Surrogate-model predictions

Q: What does estimated DFT-HSE06 give for the Sn–Sn complex (Sn_Hf–Sn_Hf) in hafnium oxide HfO2 [Pca21] (remark: shallow levels aren't counted)?
A: The (-2/-4) charge transition level above the VBM is 4.88 eV.

Q: What does surrogate DFT-HSE06 give for Mo on Ga's site next to Sn on Ga's site in wurtzite GaN [P63mc] (remark: shallow levels aren't counted)?
A: The (+3/+2) charge transition level above the VBM is 1.05 eV.

Q: What does ML-predicted DFT-HSE06 give for the Ca–Ta complex (Ca_B–Ta_B) in hexagonal BN (remark: shallow levels aren't counted)?
A: The (0/-1) charge transition level above the VBM is 4.03 eV.

Q: What does estimated DFT-HSE06 give for the Cu–N complex (Cu_i–N_i) in low quartz (SiO2) (remark: shallow levels aren't counted)?
A: The (+1/0) charge transition level above the VBM is 3.03 eV.

Task: estimate the ML-predicted DFT-HSE06 result for the Mg–Mn complex (Mg_Zn–Mn_Zn) in zinc oxide ZnO (remark: shallow levels aren't counted).
Answer: (+2/+1) charge transition level above the VBM 0.19 eV

Q: What does estimated DFT-HSE06 give for the Se–Cu complex (Se_O–Cu_i) in rhombohedral LaAlO3 [R-3c] (remark: shallow levels aren't counted)?
A: The (+1/-1) charge transition level above the VBM is 4.88 eV.